Neural-network predictions for known or invented materials

According to ML-r2SCAN, monoclinic Ba7IrAu3 (space group Cm) has a Drude plasma frequency of 1.66 eV.

According to ML-r2SCAN, Ca3Al3GaNi2Ir3 (space group P-62m) has a Drude plasma frequency of 3.76 eV.

At the ML-r2SCAN level, trigonal IrNaSb2 (space group P-3m1) shows a Drude plasma frequency of 4.04 eV.

According to ML-r2SCAN, monoclinic AgBiSn2Se4 (space group P2/m) has a Drude plasma frequency of 1.51 eV.

According to ML-r2SCAN, monoclinic La2CuGe9Se9 (space group C2/c) has a Drude plasma frequency of 1.52 eV.

At the ML-r2SCAN level, monoclinic Y3ZrIr4 (space group C2/m) shows a Drude plasma frequency of 4.18 eV.

At the ML-r2SCAN level, trigonal Y2Mn6Al (space group P-3m1) shows a Drude plasma frequency of 1.74 eV.

According to ML-r2SCAN, tetragonal Sr2Ca4ScGe5Rh4 (space group P4/mmm) has a Drude plasma frequency of 2.80 eV.

At the ML-r2SCAN level, GdPtIn3 (space group C2221) shows a Drude plasma frequency of 3.32 eV.

At the ML-r²SCAN+rVV10 level, tetragonal CaMgZn7Sn7O8 (space group P4/nmm) shows a Drude plasma frequency of 3.89 eV.

At the ML-r2SCAN level, Ba2In11Ni3Ag16 (space group P212121) shows a Drude plasma frequency of 3.59 eV.

According to ML-r2SCAN, cubic BaCa2MgSi3Ir4 (space group P-43m) has a Drude plasma frequency of 3.26 eV.

At the ML-r²SCAN+rVV10 level, orthorhombic La11Al3Te3N4O3 (space group Cmcm) shows a Drude plasma frequency of 1.91 eV.

At the ML-r2SCAN level, rhombohedral BaAu5In (space group R-3m) shows a Drude plasma frequency of 4.06 eV.

At the ML-r2SCAN level, Ti2ZnMg3 (space group Cmmm) shows a Drude plasma frequency of 2.59 eV.

According to ML-r²SCAN+rVV10, orthorhombic TaSn2B6N (space group Fmm2) has a Drude plasma frequency of 4.94 eV.